Surrogate-model predictions

Task: estimate the estimated r²SCAN+rVV10 result for tetragonal TiAl(001) grown on cubic HfO<sub>2</sub>(110) (remark: this method failed a lab check: work of separation).
Answer: work of separation 2.63 J/m²